Rough figures, taken from calculations and perturbed at random.

System: diffusion of the P_{Ge}-V_{Ge} complex in Ge (charge state -2, unpaired electrons: 1) (remark: At the lowest form or the saddle a carrier is only weakly bound, and spreads over much of the supercell); functional: approximate HSE06; E_mig for 3D diffusion: about 0.77 eV.
As for diffusion of interstitial Ar in bulk 2H-MoS2 (charge state 0) (remark: r2SCAN's barrier changed by -0.35 eV from the smaller supercell to the larger, so it may not be converged in the cell's size), the migration barrier in the (0 0 1) plane with approximate r2SCAN comes out at about 1.56 eV.
When diffusion of the Re_{Ir}-V_{Ir} complex in Ir is treated with approximate r2SCAN, the E_mig for 3D diffusion is about 3.2 eV.
The approximate HSE06 result for the E_mig for 3D diffusion of diffusion of interstitial Be in GaAs (charge state +2) is about 0.68 eV.
The table lists the approximate r2SCAN [1 0 0] migration barrier for diffusion of interstitial Li in ordered ferroelectric Hf0.5Zr0.5O2 (charge state +1) as about 1.06 eV.
The [0 0 1] migration barrier that approximate HSE06 assigns to diffusion of interstitial K in rutile TiO2 (charge state +1) is 1.66 eV.
Approximate r2SCAN puts the E_mig for 3D diffusion for Mn migration by the interstitial mechanism in Y2O3 (Ia-3, bixbyite, charge +3, unpaired electrons: 4) (remark: r2SCAN's barrier changed by -0.33 eV from the smaller supercell to the larger, so it may not be converged in the cell's size) at 1.12 eV.
For diffusion of the Fe_{Y}-V_{Y} complex in bixbyite Y2O3 (charge state -3, unpaired electrons: 5), we find the approximate HSE06 E_mig for 3D diffusion to be about 2.57 eV.
Question: For diffusion of the Sb_{Si}-V_{Si} complex in 3C-SiC (charge state 0, unpaired electrons: 1), what is the E_mig for 3D diffusion in approximate HSE06? Answer: about 5.23 eV.
The short answer is that the approximate r2SCAN [0 1 0] migration barrier for diffusion of interstitial S in ordered crystalline ZnGaInO4 (charge state 0) is about 0.19 eV.
The short answer is that the approximate HSE06 migration barrier in the (0 0 1) plane for diffusion of interstitial P in 4H-SiC (charge state +3) is about 1.35 eV.
As for diffusion of interstitial W in ordered crystalline ZnGaInO4 (charge state +4) (remark: In r2SCAN a form with the displaced host atom further from the guest, or the host further rearranged, lies up to 0.8 eV below the lowest compact form), the [0 1 0] migration barrier with approximate HSE06 comes out at about 1.4 eV.
